Xe (100) grown on PrHg (111) was studied in ML-r²SCAN+rVV10 (remark: this method failed a lab check), where its interfacial work of separation equals 0.28 J m⁻².
Within ML-r²SCAN+rVV10, WN (10-10) grown on Ga2AsP (100) [zincblende (110)] (remark: this method failed a lab check) is found to have an interfacial work of separation of 0.61 J m⁻².
LaOS (201) grown on CuGaS2 (110) was studied in ML-r²SCAN+rVV10 (remark: this method failed a lab check), where its interfacial work of separation equals 0.85 J m⁻².
AlAs (110) grown on PtSn2 (111) was studied in ML-r²SCAN+rVV10 (remark: this method failed a lab check), where its interfacial work of separation equals 0.82 J m⁻².
Within ML-r²SCAN+rVV10, Nb5Se4 (110) grown on cubic LaAlO3 (100), fit 2 (remark: this method failed a lab check) is found to have an interfacial work of separation of 1.13 J m⁻².
Within ML-r²SCAN+rVV10, In (101) grown on Bi2GeS4 (0001) (R-3m) (remark: this method failed a lab check) is found to have an interfacial work of separation of 0.42 J m⁻².
Zn (0001) grown on CsPbCl3 (100) was studied in ML-r²SCAN+rVV10 (remark: this method failed a lab check), where its interfacial work of separation equals 0.38 J m⁻².
TaB2 (10-12) grown on Na2O (110), fit 2 was studied in ML-r²SCAN+rVV10 (remark: this method failed a lab check), where its interfacial work of separation equals 2.14 J m⁻².
Within ML-r²SCAN+rVV10, Cmcm Zr3AlN(001) on Fm-3m Cu(110) (remark: this method failed a lab check) is found to have an interfacial work of separation of 3.24 J m⁻².
Within ML-r²SCAN+rVV10, Pd3B (001) grown on RuSi (100) (remark: this method failed a lab check) is found to have an interfacial work of separation of 3.47 J m⁻².
Re (0001) grown on SiO2 (100) (I-42d), fit 2 was studied in ML-r²SCAN+rVV10 (remark: this method failed a lab check), where its interfacial work of separation equals 2.37 J m⁻².
Ge (100) grown on KLaS2 (10-14) was studied in ML-r²SCAN+rVV10 (remark: this method failed a lab check), where its interfacial work of separation equals 0.76 J m⁻².